# Machine-learning estimates for known or invented materials (not first-principles results)

SrBiVO5 (space group P-1) | ML-r2SCAN | hole polaron binding energy 244 meV
RaBa3Al8O16 (space group P-31m) | ML-r2SCAN | hole polaron binding energy 359 meV